Machine-learning estimates, not calculations

Crystal & Method & Remark & Result \\
\hline
orthorhombic NiFe2O4(100) [spinel (110)] on top of cubic Rb2Se(110) & surrogate r2SCAN+rVV10 & - & work per unit area to separate the interface into two free surfaces 1.15 J m-2 \\
SiO2(001) (α-cristobalite structure) with an Au(111) overlayer & surrogate r2SCAN+rVV10 & this method failed a lab check: a work of adhesion's change between two substrates & reversible work per unit area to separate the interface into two free surfaces 0.98 J m-2 \\